These calculated values have been blurred a little, so none is exact.

The E<sub>b</sub> ((Al<sub>Y</sub>–Hf<sub>Y</sub>)<sup>2+</sup> from Al<sub>Y</sub><sup>+</sup> + Hf<sub>Y</sub><sup>+</sup>, energy released on pairing) that approximate PBE0 assigns to an aluminum-for-yttrium substitution paired with a hafnium-for-yttrium substitution in cubic yttria is -0.10 eV.
Method: approximate DFT (r2SCAN); property: E<sub>b</sub> ((S<sub>O</sub>–Ti<sub>Hf</sub>)<sup>0</sup> from S<sub>O</sub><sup>0</sup> + Ti<sub>Hf</sub><sup>0</sup>, energy released on pairing); structure: a sulfur-for-oxygen substitution paired with a titanium-for-hafnium substitution in monoclinic hafnia (P2<sub>1</sub>/c, monoclinic); value: about 0.67 eV.
We report the approximate PBE0 E<sub>b</sub> ((Sr<sub>La</sub>–Zr<sub>La</sub>)<sup>-</sup> from Sr<sub>La</sub><sup>-</sup> + Zr<sub>La</sub><sup>0</sup>, energy released on pairing) for a strontium-for-lanthanum substitution paired with a zirconium-for-lanthanum substitution in hexagonal lanthana (P-3m1, trigonal) (remark: the host may rearrange around Sr_La–Zr_La(-1); a level of Zr_La(0) may be missing) as 0.0 eV.
Property: E<sub>b</sub> ((In<sub>Hf</sub>–Ta<sub>Hf</sub>)<sup>+</sup> from In<sub>Hf</sub><sup>0</sup> + Ta<sub>Hf</sub><sup>+</sup>, energy released on pairing); system: In on Hf's site next to Ta on Hf's site in monoclinic HfO2 (P21/c); approximate PBE0 value: 0.21 eV.
At the approximate hybrid DFT (HSE06) level, the E<sub>b</sub> ((C<sub>N</sub>–Mg<sub>B</sub>)<sup>0</sup> from C<sub>N</sub><sup>0</sup> + Mg<sub>B</sub><sup>0</sup>, energy released on pairing) for a carbon-for-nitrogen substitution paired with a magnesium-for-boron substitution in hexagonal boron nitride is 0.86 eV.
Here the E<sub>b</sub> ((N<sub>P</sub>–O<sub>P</sub>)<sup>+</sup> from N<sub>P</sub><sup>0</sup> + O<sub>P</sub><sup>+</sup>, energy released on pairing) for a nitrogen-for-phosphorus substitution paired with an oxygen-for-phosphorus substitution in gallium phosphide is given by approximate DFT (r2SCAN) as about -0.1 eV.
At the approximate PBE0 level, the E<sub>b</sub> ((V<sub>O</sub>–H<sub>i</sub>)<sup>3-</sup> from V<sub>O</sub><sup>2-</sup> + H<sub>i</sub><sup>-</sup>, energy released on pairing) for an oxygen vacancy paired with an interstitial hydrogen atom in zircon (ZrSiO<sub>4</sub>) is about 0.8 eV.
